Surrogate-model predictions for possibly hypothetical materials (not calculations)

## orthorhombic BaIn2CuGe (Imm2)
ML-r²SCAN results
interband contribution to ε2 at 0.75 eV: 27.3

## VNb2Rh9 (P4/mmm)
ML-r²SCAN results
interband contribution to ε2 at 0.75 eV: 37.3